# Machine-learning estimates for known or invented materials

ML-r²SCAN gives a neutral Fe monovacancy in FeCu5 [Cmmm, #65] (iron-rich environment) a ΔEf of 0.84 eV. ML-GGA-PBEsol predicts that a neutral O monovacancy in Zr36GeO36 [Cm, #8] (oxygen-rich environment) has a ΔEf of 4.52 eV.